Neural-network predictions (not simulated directly):

KCuF6 in R-3 by ML-r²SCAN → ΔE to next CB (same spin) 0.0 eV
AsO$_{3}$Y in No. 15 by ML-HSE → estimated direct band gap 5.2 eV
Cu2CdSiTe4 in I-42m, neutral Cu vacancy by ML-r²SCAN+rVV10 → total magnetic moment change ΔM upon vacancy formation 0.00 μB
Cd(0001)/Hf-ended SrHfO$_{3}$(101) interface by ML-r²SCAN+rVV10 (remark: this method failed a lab check) → work of adhesion (capped at twice the metal surface energy) 0.7 J/m^2
As$_{3}$GeLiSi$_{2}$ in No. 62 by ML-r²SCAN+rVV10 → E$_{form}$ (SOC) -0.2 eV per atom
Al$_{26}$Cu$_{15}$Mg$_{18}$Sr$_{6}$ in No. 38 by ML-r²SCAN → absorption cross section per unit volume of a small sphere in water from 700 to 1350 nm 3.6 μm²/μm³
AlPd$_{5}$Se$_{8}$ in No. 216 by ML-r²SCAN → energy of the lowest plasmon mode 19 eV
Pd$_{2}$RhSc in No. 123 by ML-r²SCAN → interband imaginary permittivity ε″ at 1.5 eV 20
C$_{12}$H$_{12}$Br$_{2}$MnN$_{4}$O$_{2}$ in No. 15 by ML-r²SCAN+rVV10 → ΔE to next CB (same spin) 0.0 eV
Ge$_{3}$Ni$_{4}$PdSr$_{2}$ in No. 6 by ML-r²SCAN → cohesive energy of the solid 4.2 eV per atom
Mg$_{4}$Pd in No. 87 by ML-r²SCAN → longitudinal wave velocity 5.2 km s⁻¹
N$_{4}$Sc$_{5}$Th in No. 12 by ML-r²SCAN → D(E$_{F}$) 0.40 per eV per atom